Machine-learning estimates, not calculations

crystal; functional; remark; result
CoSi (100)/Be (10-11) stack; estimated r2SCAN+rVV10; -; work of separation per unit area 3.1 J m⁻²
Im-3m W(111) on P-3m1 AgScSe2(10-10); estimated r2SCAN+rVV10; this method failed a lab check: work of separation; work of separation per unit area 2.4 J m⁻²
Pt2B (0001)/CaCO3 (10-11) stack; estimated r2SCAN+rVV10; this method failed a lab check: work of separation; work of separation per unit area 0.6 J m⁻²
I4/mmm Ba4Sb2O(001) on Pna21 MgGeN2(010); estimated r2SCAN+rVV10; -; work of separation per unit area 0.9 J m⁻²
Cu3Sn (100)/PbI2 (0001) [4H polytype] stack; estimated r2SCAN+rVV10; this method failed a lab check: work of separation; work of separation per unit area 0.2 J m⁻²
ScAl3 (110)/ferroelectric orthorhombic ZrO2 (110) stack; estimated r2SCAN+rVV10; this method failed a lab check: work of separation; work of separation per unit area 1.8 J m⁻²
In (101)/CoPt (001) stack; estimated r2SCAN+rVV10; -; work of separation per unit area 3 J m⁻²
Sb (0001) in contact with BiOCl (001) (matlockite structure); estimated r2SCAN+rVV10; this method failed a lab check: a work of adhesion's change between two substrates; interface separation energy 0.3 J m⁻²
NaO (10-10)/PbS (110) stack; estimated r2SCAN+rVV10; -; work of separation per unit area 1.3 J m⁻²
YbIn (111)/YRh2 (111) stack; estimated r2SCAN+rVV10; -; work of separation per unit area 3.1 J m⁻²
R-3m LiPb(10-11) on I4/mmm Pr2O2Te(101); estimated r2SCAN+rVV10; this method failed a lab check: work of separation; work of separation per unit area 0.9 J m⁻²
CuAu (001)/RbHoS2 (10-14) stack; estimated r2SCAN+rVV10; this method failed a lab check: work of separation; work of separation per unit area 1.3 J m⁻²